Estimated by a model fitted to DFT

Calculations on Cd(C) diffusing via V(C) carrying total charge -4 in SiC (3C) with ML-HSE06 yield a migration barrier of 5.01 eV.